Estimates from a network trained on simulations for materials that may not exist (not simulated directly)

| compound | method | remark | result |
|---|---|---|---|
| ZnTe/In$_{0.5}$Al$_{0.3125}$Ga$_{0.1875}$As interface, coherently strained to (001)-oriented CdS$_{0.125}$Se$_{0.875}$ | ML-HSE06+SOC | this method failed a lab check | E$_{c}$(In$_{0.5}$Al$_{0.3125}$Ga$_{0.1875}$As) - E$_{c}$(ZnTe) -1.1 eV |
| GaP$_{0.375}$Sb$_{0.625}$/Cd$_{0.4375}$Mg$_{0.5625}$S$_{0.375}$Se$_{0.625}$ interface, coherently strained to (110)-oriented InP | ML-HSE06+SOC | this method failed a lab check | E$_{c}$(Cd$_{0.4375}$Mg$_{0.5625}$S$_{0.375}$Se$_{0.625}$) - E$_{c}$(GaP$_{0.375}$Sb$_{0.625}$) -0.2 eV |